* CsAgCu2Cl4 [#23]: ML-r2SCAN+rVV10 density 3.94 g/cm³